Surrogate-model predictions

ML-predicted DFT (r2SCAN) run on hexagonal lanthanum oxide, bromine–vacancy pair moving on the oxygen sublattice, charge state +1 finished: migration barrier = 2.73 eV
ML-estimated hybrid DFT (HSE06) run on low quartz (silica), complex formed by an oxygen-site vacancy and a fluorine interstitial (V(O)–F(i)) (remark: shallow levels aren't counted) finished: charge-state transition level (+1/−1) under the CBM = 3.17 eV